# Estimates from a network trained on simulations for known or invented materials (not calculations)

Formula  Space group  Case  Method  Result
Ca4Te3Se  P-4m2  (201) surface  ML-r2SCAN+rVV10  estimated band gap at the surface 2.54 eV
HfGa8C7  R-3m  -  ML-r2SCAN  volume 12.3 Å^3/atom
CsRbAuH$_{3}$  P6$_{3}$/mmc  -  ML-r2SCAN shifted to the HSE06 gap  photovoltaic efficiency limit of a 0.5 μm film from direct optical transitions 1.7 %
Zr$_{3}$SbCl$_{7}$  P3m1  -  ML-r2SCAN+rVV10  calculated density 3.68 g/cm3